1. Pmc21 ScAlN2(100) [wurtzite (11-20)]/P-62m CaAgAs(10-10) heterojunction: ML-r²SCAN+rVV10 with HSE06 band edges valence offset (film less substrate) -2.13 eV
2. P42/mbc SeO2(100)/C2/c LaNbO4(110) heterojunction, coincidence cell 2: ML-r²SCAN+rVV10 with HSE06 band edges valence offset (film less substrate) -2.73 eV
3. P21/c As2Se3(010) on P42/mnm TiTe2(110): ML-r²SCAN+rVV10 with HSE06 band edges valence offset (film less substrate) -0.51 eV
4. Pnma Sr3SiO(100) on P63/mmc MoTe2(0001): ML-r²SCAN+rVV10 with HSE06 band edges valence offset (film less substrate) 0.96 eV
5. Cmcm Gd3NbO7(100) on C2/m HgCdO2(11-1), fit 2: ML-r²SCAN+rVV10 with HSE06 band edges (remark: 4f levels left out) valence offset (film less substrate) -0.36 eV
6. P21/c As2S3(010) on Fd-3m Ge(110), fit 2: ML-r²SCAN+rVV10 with HSE06 band edges valence offset (film less substrate) -1.66 eV
7. Fm-3m Tl2PtCl6(100)/R-3c LaAlO3(10-14) heterojunction: ML-r²SCAN+rVV10 with HSE06 band edges valence offset (film less substrate) 0.15 eV
8. F-43m SiC(110)/I41/a SrMoO4(001) heterojunction: ML-r²SCAN+rVV10 with HSE06 band edges valence offset (film less substrate) 3.08 eV
9. Fm-3m KCl(100)/R-3m RbDyO2(10-14) heterojunction, coincidence cell 2: ML-r²SCAN+rVV10 with HSE06 band edges (remark: 4f levels left out) valence offset (film less substrate) -2.23 eV
10. I41/a CaWO4(001)/P-4m2 AlInP2(001) [zincblende (100)] heterojunction: ML-r²SCAN+rVV10 with HSE06 band edges valence offset (film less substrate) -4.01 eV
11. P4/nmm BaZrN2(001) on R3m Ga3PO7(11-20): ML-r²SCAN+rVV10 with HSE06 band edges valence offset (film less substrate) 2.92 eV
12. Fm-3m CrN(100)/Pnma La2TiO5(100) heterojunction: ML-r²SCAN+rVV10 with HSE06 band edges valence offset (film less substrate) 2.50 eV
13. Cmcm InBr(010)/P-4m2 CdZnTe2(100) [zincblende (110)] heterojunction: ML-r²SCAN+rVV10 with HSE06 band edges valence offset (film less substrate) 0.32 eV
14. P-3m1 CaMg2As2(0001)/R-3 ScCl3(0001) heterojunction: ML-r²SCAN+rVV10 with HSE06 band edges valence offset (film less substrate) 4.47 eV
15. Fddd BaAu2P4(001)/Pn-3m Cu2O(111) heterojunction: ML-r²SCAN+rVV10 with HSE06 band edges valence offset (film less substrate) 0.49 eV
16. Pnma ScAlO3(100)/R-3m KSmS2(10-14) heterojunction, coincidence cell 2: ML-r²SCAN+rVV10 with HSE06 band edges (remark: 4f levels left out) valence offset (film less substrate) -2.11 eV